Machine-learning estimates, not calculations

crystal & space group & case & functional & remark & result \\
\hline
monoclinic ZrO2 & P21/c & single Co interstitial paired with an interstitial Na atom at nearest-neighbour distance & estimated HSE06 & shallow levels aren't counted & ε(+2/+1) above the valence band maximum 3.8 eV \\
wurtzite GaN & - & defect pair of vanadium in an interstitial position and N-site Te & ML-estimated DFT-HSE06 & shallow levels aren't counted & transition level above valence band (+2/+1) 2.37 eV \\
cubic AlAs & - & interstitial Cr next to interstitial Mn & estimated HSE06 & - & binding energy for all-neutral constituents 0.67 eV \\
α-quartz SiO2 & P3221 & substitutional N on the O site immediately neighbouring Sc occupying one Si site & surrogate HSE06 & - & binding energy of the neutral pair 1.67 eV \\
fluorite CeO2 & - & K_Ce-Ti_Ce pair & ML-predicted HSE06 & shallow levels aren't counted & thermodynamic charge transition level (+1/0) from the valence band 0.73 eV \\
diamond-cubic Ge & - & defect pair of a substitutional Sn dopant and a vanadium interstitial & ML-estimated HSE06 hybrid DFT & - & binding energy (positive if they attract) (Fermi level at the conduction band's bottom) 0.08 eV \\
alpha-quartz GeO2 & - & F on the O sublattice paired with Mn at a site normally held by Ge at nearest-neighbour distance & ML-estimated HSE06 & - & binding energy in the neutral charge state 2.56 eV \\
HfZrO4 & Pc & Ti substituting for Hf immediately neighbouring one Sb atom in place of a host Hf atom, an ordered alloy & ML-predicted HSE06 & - & binding energy for all-neutral constituents 0.77 eV \\
4H-SiC & - & Cd_C-O_i complex & ML-predicted HSE06 & shallow levels aren't counted & position of the -1/-2 level above the VBM 2.4 eV \\
zinc-blende CdTe & F-43m & Y occupying one Cd site and an interstitial Cl atom side by side & estimated HSE06 & - & binding energy of the neutral pair 1.54 eV \\
3C-GaP & - & one Se atom in place of a host P atom immediately neighbouring substitutional Si on the Ga site & ML-estimated HSE06 & - & binding energy, neutral complex from neutral partners -0.17 eV \\
SnO2 & P42/mnm & K on interstitial sites with charge +1, rutile & ML-estimated r2SCAN & - & migration enthalpy 0.43 eV \\
C & Fd-3m & interstitial ruthenium diffusion, diamond-cubic, charge +1 & ML-HSE06 & - & rate-limiting migration barrier 3.31 eV \\
polar orthorhombic HfO2 & - & first-neighbour pair formed by Mg on the Hf sublattice and the Na_i defect & surrogate HSE06 & - & binding energy for all-neutral constituents 5.21 eV \\
rock-salt TiN & - & vacancy-mediated Lu_N (V_N partner) & estimated r2SCAN & - & kinetic barrier to long-range diffusion 3.82 eV \\
zincite (ZnO) & - & F at an O site next to a N interstitial & ML-predicted HSE06 & - & binding energy (positive if they attract) (F_O(+1) + N_i(+1) → F_O–N_i(+2)) -0.52 eV \\